Values estimated by a neural network (not calculations)

With ML-r2SCAN+rVV10, we obtain for Pt2Ga2Sb5 (P-3m1, No. 164) a states at Fermi level of 0.306 per eV per atom.